# Predictions of a model fitted to DFT for possibly hypothetical materials (not calculations)

TiAs2Te6 (space group R3) by ML-r²SCAN+rVV10 (remark: without LO-TO splitting) → highest optical phonon frequency at Γ 262 1/cm
1L antimonene in contact with AuAl₂(111) by ML-r²SCAN+rVV10 with HSE06 band edges (remark: this method failed a lab check) → n-type Schottky barrier 0.7 eV
ordered Sn₀.₅Ge₀.₅Te (space group R3m, No. 160), Ge-site Sb (Sb_Ge), under the most favorable growth conditions for the defect by ML-r²SCAN+rVV10 with HSE06 band edges (remark: further charges may be stable) → defect formation enthalpy with the Fermi energy at midgap 0.3 eV
Cu₂KS₃ (space group Cmcm, No. 63), (150) slab by ML-RPBE → *OH adsorption energy ΔE from RPBE 0.6 eV